Within ML-r²SCAN and r²SCAN+rVV10, monoclinic BiGa6Mg3AsSe15 (P2_1) is found to have a static dielectric constant of 12.5. Within ML-r²SCAN, rhombohedral lithium selenide Li2Se2 (R-3m) is found to have a static dielectric constant of 13.3.